Rough figures, taken from calculations and perturbed at random

approximate HSE06 predicts that a C_O substitution in HfZrO4 in Pc (an ordered alloy) has a transition level below conduction band (+2/-2) of 2.14 eV. approximate HSE06 predicts that interstitial N adjacent to Ti substituting for Si in 4H-SiC (remark: Ti_Si–N_i can rearrange into a lower defect; N_i can rearrange into a lower defect) has a pair binding energy for a Fermi level at mid-gap of 1.13 eV. approximate HSE06 gives the 1NN complex of substitutional Sn on the Hf site with S substituting for O in monoclinic HfO2 (remark: S_O–Sn_Hf(+8) has rearranged away from the named sites; the host may rearrange around S_O–Sn_Hf(+8); S_O–Sn_Hf(+8) may not be converged; S_O(+8) may not be converged; a level of S_O–Sn_Hf may be missing) a binding energy of the complex formed via S_O(+8) + Sn_Hf(0) → S_O–Sn_Hf(+8) of 0.14 eV. approximate HSE06 predicts that Li on Zn's site next to Si on Ga's site in crystalline InGaZnO4, with Ga and Zn ordered in rows has an energy gain upon Li_Zn(-1) + Si_Ga(+1) → Li_Zn–Si_Ga(0) of 0.46 eV. approximate HSE06 predicts that a complex of an Al_Si substitution and Ga replacing a Si atom in α-quartz SiO2 (remark: the host may rearrange around Al_Si–Ga_Si(+1)) has a ε(+1/0) referenced to the valence band edge of 0.65 eV. approximate HSE06 predicts that the Li_Al-Zn_Al pair in wurtzite AlN has a binding energy for E_F pinned at the conduction band's bottom of -0.95 eV. approximate HSE06 gives Al substituting for Ti next to F on the O site in anatase TiO2 in I41/amd a E(+1/0) − E_VBM of 0.57 eV. approximate r2SCAN predicts that migration of interstitial La in GaP in F-43m (zinc-blende, charge +3) has an activation energy for migration (in all three dimensions) of 1.29 eV. approximate HSE06 predicts that the Au_Si-Na_i complex in diamond cubic Si in Fd-3m (remark: at or just beyond a band edge in HSE06) has a ε(+2/+1) above the valence band maximum of 0.13 eV.